Learned estimates of DFT results for materials that may not exist.

Calculations on Ca2SnO4 (Cmce) with ML-HSE06 yield an estimated energy band gap of 4.7 eV.
Calculations on amorphous Cu74Zn14B12 oxide with ML-r2SCAN with HSE06's shift (remark: a learned potential made the glass; this method failed a lab check) yield an estimated optical band gap (Tauc) of 3.2 eV.
With ML-r2SCAN, we obtain for Ca2IrSi2 (C2/m) a formation energy of -0.8 eV/atom.
Calculations on glassy Co62Si23Ca15 with ML-r2SCAN (remark: a learned potential made the glass) yield an E_form of -0.1 eV/atom.
With ML-r2SCAN, we obtain for the (100) surface of CaB2S3O13 (P21/m) a VBM depth below vacuum of 8.8 eV.
Calculations on GaRuPt3Rh (P-43m) with ML-r2SCAN yield an αV/3 at room temperature of 9 ppm/°C.
With ML-r2SCAN, we obtain for Al2O3 with a NiHf overlayer, with 7 O/nm² at the interface (remark: a learned potential made the glass) a rigid work of separation of 3.2 J m⁻².
With ML-HSE06 with spin–orbit coupling, we obtain for the interface of Hg0.3125Zn0.6875S0.1875Se0.8125 with AlAs (substrate: In0.125Ga0.875P(001)) (remark: this method failed a lab check) a ΔEv (Hg0.3125Zn0.6875S0.1875Se0.8125 relative to AlAs) of -0.2 eV.
With ML-r2SCAN, we obtain for HfSiO4 with a crystalline V3WN4 overlayer (remark: a learned potential made the glass) a rigid work of separation of 1.1 J m⁻².
Calculations on Ba4AlZr3O12 (Im-3m) with ML-r2SCAN yield an estimated energy band gap of 0.0 eV.
Calculations on YRu2Sb2 (I4/mmm) with ML-r2SCAN, quasi-harmonic to first order yield a r2SCAN-calculated average linear thermal expansivity at room temperature of 10 ppm/°C.
With ML-HSE06, we obtain for Zn on Cu's site in YCuSe2 (C2/m) (remark: further charges may be stable) a (-1/0) defect level above the top of the valence band of 1.9 eV.